# A fitted model's guesses for real and hypothetical materials

## trigonal TiAl₃Ga₇Co₃Rh₂ [P3̄m1]
ML-r2SCAN results
bulk modulus: 148 GPa

## Ca6Ti12B2Mo9As13 [P-6m2]
ML-r2SCAN results
plasma frequency: 1.88 eV